Output of a DFT surrogate (not first-principles results)

ML-DFT-r2SCAN predicts that K3Pa2NpAs6 (space group R32) has a splitting between the top valence band and the next same-spin band of 0.056 eV.
ML-r2SCAN shifted to the HSE06 gap predicts that orthorhombic TeOF2 (space group Pca21, orthorhombic) has an estimated onset energy in excess of the band gap E_g of 0.116 eV.